Approximate values from a learned model for real and hypothetical materials (not first-principles results).

We ran ML-r2SCAN on Mg5Ir2Bi (space group Cm, monoclinic) and found that its shear modulus G is 26.4 GPa.
When Hf2Co (space group I4/mcm) is calculated with ML-PBEsol, the shear modulus G is 31.1 GPa.